These calculated values have been blurred a little, so none is exact.

Approximate HSE06 + spin-orbit coupling puts the segregation energy relative to the bulk for As for Si in plane 4 (site 1, with 1 Ge and 3 Si as neighbours) at a contact of amorphous Ti0.50(Si,Ge)0.50 on Si0.5Ge0.5, sample 2 at about -0.28 eV.
Checked the approximate r2SCAN (VASP, unrelaxed, k points: 4, spin orbit: False) segregation energy relative to the bulk for the tin dopant replacing germanium at site 4 of atomic plane 2 (coordinated by 2 Ge and 2 Si) at the interface between Si0.5Ge0.5 and amorphous Ni0.50(Si,Ge)0.50, sample 2 and got -0.14 eV.
For the segregation energy relative to the bulk of substitutional In on Si site 3 (3 Ni, 2 Ge and 1 Si neighbors) in plane 1 of the amorphous Ni0.50(Si,Ge)0.50/Si0.5Ge0.5 interface (sample 3), approximate r2SCAN (VASP, relaxed) yields -0.9 eV.
The approximate HSE06 + spin-orbit coupling segregation energy relative to the bulk for P in a void of the film (site 3, with 4 Ti and 4 Si as neighbours) at a contact of amorphous Ti0.50Si0.50 on Si, sample 17 is -0.88 eV.
In approximate HSE06 + spin-orbit coupling, the segregation energy relative to the bulk associated with a-Co0.50Si0.50/Si interface model 2 with As_Si in plane 4 (site 2, 4 Si in the first shell) is -0.89 eV.
In the approximate HSE06 (VASP, unrelaxed, spin: True) description of the phosphorus dopant on germanium site 6 (surrounded by 5 Ti, 1 Ge and 1 Si) in an amorphous Ti0.50(Si,Ge)0.50 contact layer on Si0.5Ge0.5 (wide sample 4), the segregation energy relative to the bulk is -1.07 eV.
